ML-DFT (r2SCAN) gives Y2MgPd4Zn3 (R3m) an interband part of Im ε(ω) at a photon energy of 1.25 eV of 24.
ML-r2SCAN+rVV10 predicts that SrPdAs (I41md) has an interband part of Im ε(ω) at a photon energy of 1.25 eV of 9.
ML-DFT (r2SCAN) predicts that HfNb₂Ru₅Si₂ (#65) has an interband part of Im ε(ω) at a photon energy of 1.25 eV of 18.
ML-DFT (r2SCAN) predicts that Pt₃Ge (#62) has an interband part of Im ε(ω) at a photon energy of 1.25 eV of 37.
ML-DFT (r2SCAN) gives MnZn3Al2 (Cmmm) an interband part of Im ε(ω) at a photon energy of 1.25 eV of 39.
ML-DFT (r2SCAN) gives Ni2GaGe3 (C2221) an interband part of Im ε(ω) at a photon energy of 1.25 eV of 34.
ML-DFT (r2SCAN) predicts that CuCa₂Se₃ (#193) has an interband part of Im ε(ω) at a photon energy of 1.25 eV of 1.8.
ML-r2SCAN+rVV10 gives Sr₂SnSb₂ (#189) an interband part of Im ε(ω) at a photon energy of 1.25 eV of 12.
ML-r2SCAN+rVV10 gives Pr2PdN (C2/m) an interband part of Im ε(ω) at a photon energy of 1.25 eV of 12.
ML-DFT (r2SCAN) gives CaAgRh₂ (#62) an interband part of Im ε(ω) at a photon energy of 1.25 eV of 34.
ML-DFT (r2SCAN) predicts that Ti₂VNi₃ (#164) has an interband part of Im ε(ω) at a photon energy of 1.25 eV of 27.
ML-DFT (r2SCAN) gives La₃Co₂Sc₂N₃ (#139) an interband part of Im ε(ω) at a photon energy of 1.25 eV of 15.
ML-DFT (r2SCAN) predicts that Ca3IrTi3 (Amm2) has an interband part of Im ε(ω) at a photon energy of 1.25 eV of 25.
ML-DFT (r2SCAN) gives Ho₄ScCo₇Ge₁₂ (#63) an interband part of Im ε(ω) at a photon energy of 1.25 eV of 20.
ML-DFT (r2SCAN) gives TmRhP (P63/mmc) an interband part of Im ε(ω) at a photon energy of 1.25 eV of 17.
ML-DFT (r2SCAN) predicts that Ta₂RhO (#123) has an interband part of Im ε(ω) at a photon energy of 1.25 eV of 28.